These calculated values have been blurred a little, so none is exact.

Note on Zn_Al–H_i in 2H-AlN: binding energy (> 0 is attractive) for (Zn_Al–H_i)[-2] formed from Zn_Al[-1] + H_i[-1] with approximate PBE0 is -0.49 eV.
With the approximate r²SCAN functional, the binding energy (> 0 is attractive) for (Hf_Al–Zr_Al)[0] formed from Hf_Al[0] + Zr_Al[0] for Hf_Al–Zr_Al in α-Al2O3 (R-3c) works out to about 1.53 eV.
Approximate HSE | Ag_Zn–V_O in wurtzite ZnO | binding energy (> 0 is attractive) for EF at the VBM | about 0.3 eV
[approximate HSE] The binding energy (> 0 is attractive) for (Al_Zn–V_O)[+1] formed from Al_Zn[+1] + V_O[0] for Al on Zn's site next to a vacancy of O in InGaZnO4 (P2/m, an ordered alloy) is about -0.38 eV.
Result for Cl on S's site next to Nb on W's site in 2H-WS2 (P63/mmc), approximate HSE level, binding energy (> 0 is attractive) for EF at midgap: 1.03 eV.
In this work, the binding energy (> 0 is attractive) for EF at the CBM for N on S's site next to Se on S's site in 2H-MoS2 (P63/mmc) (remark: N_S–Se_S(-1) has its parts in two layers) at the approximate HSE level is about 0.4 eV.
This section concerns Al_Si–N_O in alpha-quartz SiO2, whose binding energy (> 0 is attractive) for (Al_Si–N_O)[0] formed from Al_Si[0] + N_O[0] in approximate r²SCAN is 1.40 eV.
With approximate HSE, the binding energy (> 0 is attractive) for (Be_Si–Mg_Si)[-1] formed from Be_Si[-1] + Mg_Si[0] for Be on Si's site next to Mg on Si's site in 4H-SiC (P63mc) is about 0.58 eV.
The binding energy (> 0 is attractive) for (N_O–Zr_La)[-2] formed from N_O[-1] + Zr_La[-1] obtained with approximate PBE0 for N_O–Zr_La in hexagonal La2O3 (P-3m1) is about 0.3 eV.
According to approximate HSE, the binding energy (> 0 is attractive) for EF at the VBM for C on N's site next to O on N's site in β-Si3N4 (P63/m) equals about -0.64 eV.
